# Properties predicted by machine learning for possibly hypothetical materials (not first-principles results)

Compound  Theory  Remark  Work of separation W_sep [J/m^2]
bilayer ScAsS4  ML-r²SCAN+rVV10  this method failed a lab check  0.24
bilayer GaTe  ML-r²SCAN+rVV10  this method failed a lab check  0.23
bilayer SnSeS  ML-r²SCAN+rVV10  this method failed a lab check  0.25
bilayer NbTe2I2  ML-r²SCAN+rVV10  this method failed a lab check  0.24
bilayer NbTe4I  ML-r²SCAN+rVV10  this method failed a lab check  0.28
bilayer SbFeTe4  ML-r²SCAN+rVV10  this method failed a lab check  0.38
bilayer InOBr  ML-r²SCAN+rVV10  this method failed a lab check  0.21
bilayer YCBr  ML-r²SCAN+rVV10  this method failed a lab check  0.23
bilayer AgInTe2Se6  ML-r²SCAN+rVV10  this method failed a lab check  0.34
bilayer AlSiTe3  ML-r²SCAN+rVV10  this method failed a lab check  0.25
bilayer CoNiTe4  ML-r²SCAN+rVV10  this method failed a lab check  0.71
bilayer Ta2S  ML-r²SCAN+rVV10  this method failed a lab check  0.62
bilayer CoPdS4  ML-r²SCAN+rVV10  this method failed a lab check  0.70
bilayer BiP2S7  ML-r²SCAN+rVV10  this method failed a lab check  0.23
bilayer Si3Se4  ML-r²SCAN+rVV10  this method failed a lab check  0.27
bilayer TaCoTe2  ML-r²SCAN+rVV10  this method failed a lab check  0.37
two-layer Ni3Si2O5(OH)4 (bulk space group 185)  ML-r²SCAN+rVV10  this method failed a lab check  0.50
bilayer SiSeS  ML-r²SCAN+rVV10  this method failed a lab check  0.23
bilayer SeTe  ML-r²SCAN+rVV10  this method failed a lab check  0.35
bilayer ZnSeO3(H2O)  ML-r²SCAN+rVV10  this method failed a lab check  0.27
bilayer NaReO2F4  ML-r²SCAN+rVV10  this method failed a lab check  0.30
bilayer MnTe  ML-r²SCAN+rVV10  this method failed a lab check  0.32
bilayer CaPS3  ML-r²SCAN+rVV10  this method failed a lab check  0.20
bilayer Sb4Te3S3  ML-r²SCAN+rVV10  this method failed a lab check  0.30
bilayer PdPTe  ML-r²SCAN+rVV10  this method failed a lab check  0.45
bilayer FeI2  ML-r²SCAN+rVV10  this method failed a lab check  0.22
bilayer TiNbSe4  ML-r²SCAN+rVV10  this method failed a lab check  0.36
bilayer Bi2S3  ML-r²SCAN+rVV10  this method failed a lab check  0.27
bilayer GaNH3F3  ML-r²SCAN+rVV10  this method failed a lab check  0.54
bilayer LuCCl  ML-r²SCAN+rVV10  this method failed a lab check  0.25